Q: What does ML-r2SCAN+rVV10 give for BaSrMgP2 (P-1) (at 300 K)?
A: The lattice thermal conductivity (k_L) is 2.24 W/m-K.

Q: What does ML-r2SCAN+U give for orthorhombic F7 Sc1 Si1 (Imma) (at T = 300 K)?
A: The lattice thermal conductivity (k_L) is 2.89 W/m-K.

Task: estimate the ML-DFT-r2SCAN result for orthorhombic Ba1 Ga2 O3 S1 (Imm2) (at T = 300 K).
Answer: lattice thermal conductivity (k_L) 1.64 W/m-K

Q: What does ML-DFT-r2SCAN give for rhombohedral B2 Ge1 Mg1 O6 (R-3) (at T = 300 K)?
A: The lattice thermal conductivity (k_L) is 20.4 W/m-K.

Task: estimate the ML-r2SCAN+U result for (NH4)2NaVF6 (C2/m) (at 300 K).
Answer: lattice thermal conductivity (k_L) 1.95 W/m-K

Task: estimate the ML-DFT-r2SCAN result for cubic UPdSn intermetallic (F-43m) (at T = 300 K).
Answer: lattice thermal conductivity (k_L) 5.4 W/m-K

Task: estimate the ML-DFT-r2SCAN result for monoclinic In1 O7 P2 Sb1 (P2_1) (at T = 300 K).
Answer: lattice thermal conductivity (k_L) 0.93 W/m-K

Q: What does ML-DFT-r2SCAN give for monoclinic strontium scandium indium antimonide (Sr3ScInSb4) (P2/m) (at T = 300 K)?
A: The lattice thermal conductivity (k_L) is 1.41 W/m-K.